Estimates, from a fitted model

Columns: ML-estimated band gap [eV]; ML-estimated volume per atom [Å³]; ML-estimated melting point [kelvin]; ML-estimated enthalpy of formation [eV per atom]; ML-estimated Young modulus [GPa]
Cs<sub>2</sub>KBi<sub>0.98</sub>Sb<sub>0.02</sub>Cl<sub>6</sub> is 3.26 34.5 914 -1.80 22
Mn<sub>0.3</sub>Mg<sub>0.7</sub>Cl<sub>2</sub> is 5.48 22.5 900 -2.02 35
Sr<sub>4</sub>Si<sub>3</sub>Se<sub>6</sub>S<sub>4</sub> is 3.06 26.0 1254 -1.54 50
KYO<sub>2</sub> is 6.05 15.93 2234 -3.09 140
Ca<sub>1.8</sub>Eu<sub>1.2</sub>N<sub>2</sub> is 1.13 19.07 1720 -1.09 100
H<sub>8</sub>PtN<sub>2</sub>F<sub>6</sub> is 3.90 8.85 444 -1.18 30
Zn<sub>2</sub>Mg(AsO<sub>4</sub>)<sub>2</sub> is 4.75 13.20 1357 -1.92 77
Ag<sub>2</sub>S<sub>0.9</sub>Se<sub>0.1</sub> is 1.03 19.35 1040 -0.12 28